Output of a DFT surrogate (not calculations):

When BaZn2(AsO4)2 (Pmmm, #47) is calculated with ML-HSE06 hybrid DFT, the electronic permittivity is 3.0.
We ran ML-r2SCAN, quasi-harmonic to first order on OsO2 (Pa-3, #205) and found that its mean linear thermal expansion at 300 K by r2SCAN is 4 10⁻⁶/K.
We ran ML-r2SCAN with HSE06 band edges on germanium at the arsenic position (GeAs) in CdSb-type ZnAs (remark: further charges may be stable) and found that its transition level above valence band (0/-1) is 0.0 eV.
When amorphous Si0.93Lu0.07O0.983N0.655 is calculated with ML-r2SCAN+rVV10 (remark: a learned potential made the glass), the formation energy is -2.2 eV/atom.